{"formula": "CaMg3Al2CdO8", "sg": "P-1", "xc": "ML-r2SCAN0", "remark": "without LO-TO splitting", "highest optical phonon frequency at Γ [1/cm]": 839}
{"formula": "In0.5625Al0.4375As0.125P0.875/InxAl1−xAs (x = 0.4375) heterojunction, coherently strained to (001)-oriented InP", "xc": "ML-HSE06+SOC", "remark": "this method failed a lab check", "valence band discontinuity ΔE_v (positive if higher in In0.5625Al0.4375As0.125P0.875) [eV]": -0.2}
{"formula": "FeSi3 on amorphous HfO2 with 7 O/nm² between them", "xc": "ML-r²SCAN", "remark": "a learned potential made the glass", "W_sep (unrelaxed) [J/m2]": 2.9}
{"formula": "Sr2Fe4Ga3Al", "sg": "P-4m2", "xc": "ML-r²SCAN", "bulk modulus K [GPa]": 65}